Estimated by a model fitted to DFT

We ran ML-predicted r²SCAN+rVV10 on I4/mmm ZrH2(101) on Fm-3m CaO(100) (remark: this method failed a lab check: work of separation) and found that its interface separation energy is 0.65 J/m2.

When a film of YMg(110) [Pm-3m] on MgAl2Se4(0001) [R-3m] is calculated with ML-predicted r²SCAN+rVV10 (remark: this method failed a lab check: work of separation), the interface separation energy is 0.68 J/m2.

We ran ML-predicted r²SCAN+rVV10 on P4/nmm SnO(001) on I4/mmm Cs2HgO2(001) and found that its interface separation energy is 0.2 J/m2.

We ran ML-predicted r²SCAN+rVV10 on a film of Sr2TiO4(001) [I4/mmm] on CdCN2(01-12) [R-3m] and found that its interface separation energy is 0.57 J/m2.